* HfTaRe (P4/nmm): ML-r²SCAN K_0 199 GPa